ML-r2SCAN meta-GGA predicts that crystalline Hf3TiC4 on amorphous HfO2 with 4.5 O/nm² between them (remark: a learned potential made the glass; this method failed a lab check) has an effective work function (EWF) of 3.5 eV.

ML-HSE06 hybrid DFT predicts that Sr5Tb6Ir2O17 [P4/n, no. 85] (remark: 4f levels left out) has an estimated band gap of 3.6 eV.

ML-HSE06 hybrid DFT predicts that C8H10K4O13 [Ima2, no. 46] has an estimated band gap of 6.3 eV.

ML-r²SCAN+rVV10 predicts that the neutral Se vacancy in K2SrUSe4 [P2/m, no. 10] (Se-rich) has a defect formation enthalpy ΔH_f of 4.1 eV.

ML-r²SCAN+rVV10 predicts that Ge4Bi2Te7 [R-3m, no. 166] has a compression modulus of 37 GPa.

ML-r2SCAN meta-GGA gives potassium orthovanadate [C2/m, no. 12] a hole eff. mass of 11 mₑ.

ML-r²SCAN+rVV10 predicts that amorphous Si47Ge42Zr11 oxide (remark: a learned potential made the glass) has a density of 3.1 g/cm³.

ML-r2SCAN meta-GGA predicts that amorphous Ge83Mg11La6 oxide (remark: a learned potential made the glass) has an estimated band gap including tail states of 3.5 eV.

ML-r2SCAN meta-GGA predicts that a dilute Ru solute in body-centered tetragonal indium has a solution enthalpy referenced to the pure solute element of 1.3 eV.

ML-r2SCAN meta-GGA gives HgMg3Te4 [Pmn2_1, no. 31] a direction-averaged phonon thermal conductivity of the isotopically pure crystal at room temperature from the Boltzmann transport equation with r2SCAN of 1.9 W m⁻¹ K⁻¹.

ML-r²SCAN with HSE06 band edges gives a N substitutional on O in Mg2OSe [I-42d, no. 122] (remark: further charges may be stable) a charge-state transition level (-1/0) referenced to the VBM of 1.5 eV.

ML-r2SCAN meta-GGA predicts that FeRu5Zn6 [Immm, no. 71] has an estimated band gap of 0.0 eV.